Estimated by a model fitted to DFT

Formula; Space group; System; Method; Activation energy for migration [eV]
TaN; P-6m2; gallium hopping via vacancies, WC-type, on N's site, paired with a vacancy of N; ML-r2SCAN; 4.77